Estimates, from a fitted model

# ML-estimated ΔH_f [eV/at.]; ML-estimated thermal conductivity κ [W/(m K)]; ML-estimated tensile modulus [gigapascals]
Cd₀.₀₉Hg₀.₉₁S is -0.29 0.69 39
AuI4Rb is -0.63 0.438 14
Bi₈I₂O₁₁ is -1.20 1.08 57
NbRh₀.₀₁₀₆N₁.₀₄₉₄ is -1.15 52 390
Ag2C2S4 is 0.06 0.92 25
K₂NiCl₄ is -1.73 1.36 24
ScIn₂ is -0.50 22.1 90
Ba₂Al₁₀Ni is -0.30 20.6 90